A fitted model's guesses for possibly hypothetical materials (not calculations)

When CsBaAs [P63/mmc] is calculated with ML-r²SCAN with spin–orbit coupling, the k-linear conduction-band spin-splitting coefficient is 0.0000 eV Å.
When K2Zn3S4 [Cm] is calculated with ML-r²SCAN with spin–orbit coupling, the k-linear conduction-band spin-splitting coefficient is 0.0588 eV Å.
We ran ML-r²SCAN with spin–orbit coupling on PbTeO3F2 [P1] and found that its k-linear conduction-band spin-splitting coefficient is 0.3807 eV Å.
When RaHf(VO4)2 [P-3] is calculated with ML-r²SCAN with spin–orbit coupling, the k-linear conduction-band spin-splitting coefficient is 0.0000 eV Å.
When C4H9Br2NO2 [P212121] is calculated with ML-r²SCAN with spin–orbit coupling, the k-linear conduction-band spin-splitting coefficient is 0.0801 eV Å.
When Ba5Ga2O8 [Pmmn] is calculated with ML-r²SCAN with spin–orbit coupling, the k-linear conduction-band spin-splitting coefficient is 0.0000 eV Å.
We ran ML-r²SCAN with spin–orbit coupling on Fr2KTlCl6 [Fm-3m] and found that its k-linear conduction-band spin-splitting coefficient is 0.0000 eV Å.
When CaBiO2Cl [Cmcm] is calculated with ML-r²SCAN with spin–orbit coupling, the k-linear conduction-band spin-splitting coefficient is 0.0000 eV Å.